| formula | symmetry | case | functional | remark | result |
|---|---|---|---|---|---|
| BeRuN2 | P212121, no. 19 | - | ML-r2SCAN, without spin-orbit coupling, over all directions | - | electron effective mass m* 0.93 mₑ |
| CuSnO3 | C2/m | - | ML-HSE06, on the structure from r2SCAN+U | - | electronic part of the relative permittivity (ε_el) 4.11 |
| CdSe | P63/mmc, no. 194 | - | ML-DFT-r2SCAN | - | effective mass of holes 0.60 mₑ |
| Sc3Zn2Bi | P-62m, no. 189 | - | ML-DFT-r2SCAN | - | E_form -0.46 eV/atom |
| glassy germanium-silicon-selenium-sulfur (20 at.% Ge, 15 at.% Si, 10 at.% Se and 55 at.% S) | - | - | ML-r2SCAN+D3 | a learned potential made the glass | ΔE_form -0.41 eV/atom |
| La2AsO2 | I4/mmm, no. 139 | - | ML-DFT-r2SCAN | - | Drude plasma frequency 3.63 eV |
| CdVO3Br | Pnma | - | ML-DFT-HSE06 | - | predicted VBM–CBM gap 3.65 eV |
| C6H9KO8(0 0 1) surface | P21, no. 4 | - | an ML model of the study of adsorption in HSE06 (starting from r2SCAN's structures) | - | energy of hydrogen adsorption with the Heyd–Scuseria–Ernzerhof (HSE06) functional 1.01 eV |
| MgSe/In0.25Ga0.75As0.25Sb0.75 on InP(001) | - | - | ML-HSE06 + SOC | this method failed a lab check | CBO (second layer relative to the first layer) -0.49 eV |
| Hf20H12Sb2O4 | C2/c, no. 15 | - | ML-r2SCAN+rVV10 | - | E_form -0.95 eV/atom |
| glassy (Ti0.64Hf0.36)O2 | - | - | ML-r2SCAN with HSE06's shift | a learned potential made the glass; this method failed a lab check | predicted optical band gap E_g from the Tauc plot 4.12 eV |
| WIr on AlGaN2(10-10) | - | - | ML-DFT-r2SCAN | - | interface energy E_int 2.55 J/m^2 |
| CsAgBi2O4 | C2/m | - | ML-r2SCAN+rVV10 | - | predicted VBM–CBM gap 2.17 eV |
| WS2 (0001) (P63/mmc) grown on HfO2 (001) (P42/nmc) | - | - | ML-r2SCAN+rVV10 with HSE06 band edges | - | VBO (film relative to the substrate) 3.57 eV |
| YH2 on 4H-SiC(000-1) | - | - | ML-DFT-r2SCAN | - | interface energy E_int 1.62 J/m^2 |
| Sc2SiIr2 | P4/mbm, no. 127 | - | ML-DFT-r2SCAN | without LO-TO splitting | highest Γ-point phonon frequency 351 1/cm |
| Hf | P63/mmc, no. 194 | Ni in dilute solid solution | ML-DFT-r2SCAN | - | solution energy referenced to the solute's elemental chemical potential 0.69 eV |
| glassy P18.2Si13.8O57.8N10.2 | - | - | ML-r2SCAN with HSE06's shift | a learned potential made the glass; this method failed a lab check | predicted optical band gap E_g from the Tauc plot 6.33 eV |
| Rb2In2B2P4O16(OH)2 | P-1, no. 2 | - | ML-DFT-r2SCAN | - | electronic part of the relative permittivity (ε_el) 2.57 |
| Y3CuAs3Ga2 | P-62m, no. 189 | - | ML-DFT-r2SCAN | - | predicted VBM–CBM gap 0.00 eV |
| Ga2CrCl8 | Pca21, no. 29 | - | ML-r2SCAN+U+rVV10 | - | G-modulus 6.9 GPa |
| MgZnSe2 | P3m1, no. 156 | interstitial hydrogen atom (H_i), in the growth that favours it most | ML-r2SCAN+rVV10 with HSE06 band edges | further charges may be stable | formation energy with the Fermi level at midgap 1.84 eV |
| Ti3Cu gate electrode on a-Al2O3 | - | - | ML-DFT-r2SCAN | a learned potential made the glass | unrelaxed work of separation 3.44 J/m^2 |
| Se (10-10) (P3121) deposited on Al2O3 (11-23) (R-3c) | - | - | ML-r2SCAN+rVV10 | this method failed a lab check | ideal work of separation (W_sep) 0.57 J/m^2 |
| W | Im-3m, no. 229 | Rh in dilute solid solution | ML-DFT-r2SCAN | - | solution energy referenced to the solute's elemental chemical potential 0.97 eV |
| Zr2Ge(3 3 2) surface | I4/mcm, no. 140 | - | ML-DFT-r2SCAN | - | γ_surf 2.02 J/m^2 |
| CuPt3Pd2Se8 | R3m, no. 160 | - | ML-DFT-HSE06 | - | predicted VBM–CBM gap 0.00 eV |
| crystalline Ti3IrN4 gate electrode on a-HfO2 | - | - | ML-DFT-r2SCAN | a learned potential made the glass | unrelaxed work of separation 2.06 J/m^2 |
| Sr3Ca gate electrode on a-HfO2 | - | - | ML-DFT-r2SCAN | a learned potential made the glass; this method failed a lab check | effective metal work function 3.22 eV |
| YPd3O4 | Pm-3n, no. 223 | - | ML-DFT-r2SCAN | - | room-temperature resistivity 36.7 micro-ohm cm |
| PtI2Br2(1 1 0) surface | Cmmm, no. 65 | from the bulk band edges | ML-r2SCAN+rVV10 | - | ionisation energy 6.11 eV |
| junction between Hg0.3125Zn0.6875S and In0.375Ga0.625P on a (001) Si0.75Ge0.25 substrate | - | - | ML-HSE06 + SOC | this method failed a lab check | VBO (first layer relative to the second layer) -0.68 eV |